Estimated by a model fitted to DFT

At the estimated r2SCAN+rVV10 level, Pm-3m Ti3InN(100) on R3m InSe(0001) (remark: this method failed a lab check: work of separation) shows a work of separation (WoS) of 1.8 J m-2.

At the estimated r2SCAN+rVV10 level, the Nb3Au(100)/TiAl3(112) interface shows a work of separation (WoS) of 4 J m-2.

According to estimated r2SCAN+rVV10, the LaCuO3(01-12)/Er2O2Se(0001) interface (remark: this method failed a lab check: work of separation) has a work of separation (WoS) of 1.6 J m-2.

At the estimated r2SCAN+rVV10 level, the tetragonal BaTiO3(110)/Cu2ZnGeSe4(001) interface shows a work of separation (WoS) of 0.7 J m-2.

At the estimated r2SCAN+rVV10 level, the hexagonal Co(10-11)/ScAlO3(110) interface (remark: this method failed a lab check: work of separation) shows a work of separation (WoS) of 1.6 J m-2.

At the estimated r2SCAN+rVV10 level, the PrH2(111)/TaSb2(20-1) interface shows a work of separation (WoS) of 1.6 J m-2.

According to estimated r2SCAN+rVV10, the Co2MnSn(111)/Ta2Ni(110) interface has a work of separation (WoS) of 5.4 J m-2.

At the estimated r2SCAN+rVV10 level, the Ba3GeO(010)/Cu2ZnGeS4(001) interface shows a work of separation (WoS) of 1.1 J m-2.

According to estimated r2SCAN+rVV10, P4/mmm BaNb7O9(001) on P63/mmc Nb4AlC3(0001) has a work of separation (WoS) of 1.9 J m-2.

At the estimated r2SCAN+rVV10 level, the Pt3Ge(101)/Mg2V2O7(001) interface (remark: this method failed a lab check: work of separation) shows a work of separation (WoS) of 0.9 J m-2.

At the estimated r2SCAN+rVV10 level, the RbTbS2(10-14)/CaI2(0001) interface shows a work of separation (WoS) of 0.2 J m-2.

At the estimated r2SCAN+rVV10 level, the cubic C(100)/Sr2SnS4(100) interface shows a work of separation (WoS) of 0.7 J m-2.

According to estimated r2SCAN+rVV10, the TlErS2(0001)/Sr2NI(0001) interface has a work of separation (WoS) of 0.3 J m-2.

According to estimated r2SCAN+rVV10, Pnma SrH2(011) on P21/m TiS3(001) has a work of separation (WoS) of 0.5 J m-2.

According to estimated r2SCAN+rVV10, the TiSe2(0001)/InGaSb2(112) [zincblende (110)] interface (remark: this method failed a lab check: work of separation) has a work of separation (WoS) of 0.3 J m-2.

According to estimated r2SCAN+rVV10, the Re(10-10)/Ti5Te4(110) interface has a work of separation (WoS) of 2 J m-2.